Surrogate-model predictions

{"compound": "P-3m1 Sc2C(01-11) on I41/amd Sn(101)", "method": "surrogate r2SCAN+rVV10", "work of separation [J/m²]": 2}
{"compound": "cubic RuAl(111)/cubic YAg(110)", "method": "surrogate r2SCAN+rVV10", "work of separation [J/m²]": 3.97}
{"compound": "Pnma CoB(001) on Pnma SrCO3(001)", "method": "surrogate r2SCAN+rVV10", "remark": "this method failed a lab check: work of separation", "work of separation [J/m²]": 1.2}
{"compound": "monoclinic Hf2Te(001)/cubic BaF2(111)", "method": "surrogate r2SCAN+rVV10", "remark": "this method failed a lab check: work of separation", "work of separation [J/m²]": 0.64}
{"compound": "cubic LaH2(111)/cubic Nb(110)", "method": "surrogate r2SCAN+rVV10", "work of separation [J/m²]": 2.07}
{"compound": "orthorhombic Ba2ZnAs2(010)/cubic CsCl(110)", "method": "surrogate r2SCAN+rVV10", "work of separation [J/m²]": 0.42}
{"compound": "tetragonal zirconia-structured HfO2(001)/Cu(111) interface", "method": "surrogate r2SCAN+rVV10", "remark": "this method failed a lab check: a work of adhesion's change between two substrates", "work of separation [J/m²]": 0.85}
{"compound": "orthorhombic Pd3Te2(110)/hexagonal Re(10-10)", "method": "surrogate r2SCAN+rVV10", "work of separation [J/m²]": 3.28}
{"compound": "cubic LuPd(111)/hexagonal Sm(0001)", "method": "surrogate r2SCAN+rVV10", "work of separation [J/m²]": 2.31}
{"compound": "tetragonal WSi2(001)/trigonal BaMg2As2(10-11)", "method": "surrogate r2SCAN+rVV10", "remark": "this method failed a lab check: work of separation", "work of separation [J/m²]": 1.03}
{"compound": "orthorhombic YSi(010)/hexagonal Dy(10-11)", "method": "surrogate r2SCAN+rVV10", "work of separation [J/m²]": 1.73}
{"compound": "hexagonal Nb2AlC(10-10)/cubic MgPd(110)", "method": "surrogate r2SCAN+rVV10", "work of separation [J/m²]": 1.97}
{"compound": "cubic LaTe(100)/hexagonal HfB2(10-11)", "method": "surrogate r2SCAN+rVV10", "work of separation [J/m²]": 2.16}
{"compound": "tetragonal TiGa3(001)/orthorhombic Bi2Al4O9(010)", "method": "surrogate r2SCAN+rVV10", "remark": "this method failed a lab check: work of separation", "work of separation [J/m²]": 1.53}
{"compound": "cubic CaF2(111)/tetragonal CaO2(001)", "method": "surrogate r2SCAN+rVV10", "work of separation [J/m²]": 0.53}
{"compound": "Pm-3m ScRh3(111) on I4/mmm In(101)", "method": "surrogate r2SCAN+rVV10", "work of separation [J/m²]": 2.86}
{"compound": "tetragonal MnPd(001)/monoclinic As2Te3(100)", "method": "surrogate r2SCAN+rVV10", "remark": "this method failed a lab check: work of separation", "work of separation [J/m²]": 2.57}
{"compound": "cubic Y2C3(110)/rhombohedral Bi2Se3(0001)", "method": "surrogate r2SCAN+rVV10", "remark": "this method failed a lab check: work of separation", "work of separation [J/m²]": 2.08}
{"compound": "orthorhombic AlInN2(110) [wurtzite (10-10)]/trigonal SrZn2As2(10-11)", "method": "surrogate r2SCAN+rVV10", "work of separation [J/m²]": 1.28}
{"compound": "Ti-ended CaTiO3(010)/Na(110) interface", "method": "surrogate r2SCAN+rVV10", "remark": "this method failed a lab check: a work of adhesion's change between two substrates", "work of separation [J/m²]": 1.16}
{"compound": "cubic ZrIr3(111)/trigonal AlPO4(0001)", "method": "surrogate r2SCAN+rVV10", "remark": "this method failed a lab check: work of separation", "work of separation [J/m²]": 1.84}
{"compound": "cubic TbHg(110)/monoclinic Y2MoO6(100)", "method": "surrogate r2SCAN+rVV10", "remark": "this method failed a lab check: work of separation", "work of separation [J/m²]": 2.16}
{"compound": "cubic PdGa(100)/tetragonal Ti5Si4(101)", "method": "surrogate r2SCAN+rVV10", "work of separation [J/m²]": 2.75}
{"compound": "P6422 TaSi2(0001) on Pnma Fe3C(110)", "method": "surrogate r2SCAN+rVV10", "work of separation [J/m²]": 4.62}
{"compound": "cubic Ir3Ge7(100)/orthorhombic InBr(010)", "method": "surrogate r2SCAN+rVV10", "remark": "this method failed a lab check: work of separation", "work of separation [J/m²]": 0.77}
{"compound": "tetragonal Rb2HgO2(101)/trigonal CaMg2Bi2(0001)", "method": "surrogate r2SCAN+rVV10", "work of separation [J/m²]": 0.78}
{"compound": "I4/m Zr5Te4(100) on P21/m ZrSe3(101)", "method": "surrogate r2SCAN+rVV10", "remark": "this method failed a lab check: work of separation", "work of separation [J/m²]": 0.46}
{"compound": "cubic CdO(100)/monoclinic Ag2SiS3(001)", "method": "surrogate r2SCAN+rVV10", "work of separation [J/m²]": 0.55}
{"compound": "cubic Cu(100)/tetragonal Nb5Te4(100)", "method": "surrogate r2SCAN+rVV10", "work of separation [J/m²]": 0.93}
{"compound": "Pm-3m Ti3AlN(110) on P-3m1 MgI2(0001)", "method": "surrogate r2SCAN+rVV10", "remark": "this method failed a lab check: work of separation", "work of separation [J/m²]": 0.53}
{"compound": "cubic Pb(111)/cubic InP(110)", "method": "surrogate r2SCAN+rVV10", "remark": "this method failed a lab check: work of separation", "work of separation [J/m²]": 0.73}
{"compound": "hexagonal TaB2(10-12)/tetragonal HfH2(101)", "method": "surrogate r2SCAN+rVV10", "work of separation [J/m²]": 3.02}